Values estimated by a neural network for materials that may not exist (not simulated directly).

[ML-r²SCAN with HSE06's shift] glassy Si–Ge–B–P–O (16.7 at.% Si, 9.3 at.% Ge, 3.7 at.% B, 3.7 at.% P and 66.7 at.% O) (remark: a learned potential made the glass; this method failed a lab check): estimated Tauc gap = 5.9 eV
[ML-r²SCAN with HSE06's shift] glassy Al–B–Ba–Si–O (15.2 at.% Al, 14 at.% B, 8.6 at.% Ba, 3.3 at.% Si and 58.9 at.% O) (remark: a learned potential made the glass; this method failed a lab check): estimated Tauc gap = 6.3 eV
[ML-r²SCAN with HSE06's shift] amorphous Al54Hf20B14Y12 oxide (remark: a learned potential made the glass; this method failed a lab check): estimated Tauc gap = 6.0 eV
[ML-r²SCAN with HSE06's shift] glassy Si–Hf–Sc–O (17.5 at.% Si, 14.5 at.% Hf, 1.7 at.% Sc and 66.4 at.% O) (remark: a learned potential made the glass; this method failed a lab check): estimated Tauc gap = 6.0 eV
[ML-r²SCAN with HSE06's shift] glassy Lu–Zr–O–N (27.5 at.% Lu, 13.6 at.% Zr, 40.1 at.% O and 18.9 at.% N) (remark: a learned potential made the glass; this method failed a lab check): estimated Tauc gap = 3.4 eV
[ML-r²SCAN with HSE06's shift] glassy Ga–Si–O (24.3 at.% Ga, 13.1 at.% Si and 62.6 at.% O) (remark: a learned potential made the glass; this method failed a lab check): estimated Tauc gap = 4.1 eV
[ML-r²SCAN with HSE06's shift] glassy Si–B–O–N (21.9 at.% Si, 19.4 at.% B, 30.5 at.% O and 28.2 at.% N) (remark: a learned potential made the glass; this method failed a lab check): estimated Tauc gap = 5.0 eV
[ML-r²SCAN with HSE06's shift] amorphous La77Hf23 oxynitride with 47% N (remark: a learned potential made the glass; this method failed a lab check): estimated Tauc gap = 2.9 eV
[ML-r²SCAN with HSE06's shift] glassy Ta–Ga–Si–Nb–O (15.7 at.% Ta, 7.2 at.% Ga, 5.7 at.% Si, 2.8 at.% Nb and 68.6 at.% O) (remark: a learned potential made the glass; this method failed a lab check): estimated Tauc gap = 4.7 eV
[ML-r²SCAN with HSE06's shift] glassy Ba–Ta–Hf–O–N (13.4 at.% Ba, 13.4 at.% Ta, 9.4 at.% Hf, 60.7 at.% O and 3.2 at.% N) (remark: a learned potential made the glass; this method failed a lab check): estimated Tauc gap = 4.7 eV
[ML-r²SCAN with HSE06's shift] glassy P–Nb–O (24.9 at.% P, 3.7 at.% Nb and 71.4 at.% O) (remark: a learned potential made the glass; this method failed a lab check): estimated Tauc gap = 4.5 eV
[ML-r²SCAN with HSE06's shift] glassy Si–Y–Ba–La–O (17.8 at.% Si, 9.5 at.% Y, 7.6 at.% Ba, 3 at.% La and 62 at.% O) (remark: a learned potential made the glass; this method failed a lab check): estimated Tauc gap = 6.2 eV
[ML-r²SCAN with HSE06's shift] amorphous La68Mg32 oxide (remark: a learned potential made the glass; this method failed a lab check): estimated Tauc gap = 4.9 eV
[ML-r²SCAN with HSE06's shift] amorphous Co39Al35B26 oxynitride with 23% N (remark: a learned potential made the glass; this method failed a lab check): estimated Tauc gap = 4.0 eV
[ML-r²SCAN with HSE06's shift] glassy Hf–Si–Ta–O (16.1 at.% Hf, 9 at.% Si, 7.1 at.% Ta and 67.8 at.% O) (remark: a learned potential made the glass; this method failed a lab check): estimated Tauc gap = 5.1 eV
[ML-r²SCAN with HSE06's shift] glassy Si–Al–Y–O–N (23.5 at.% Si, 10.8 at.% Al, 1.8 at.% Y, 60.1 at.% O and 3.8 at.% N) (remark: a learned potential made the glass; this method failed a lab check): estimated Tauc gap = 6.2 eV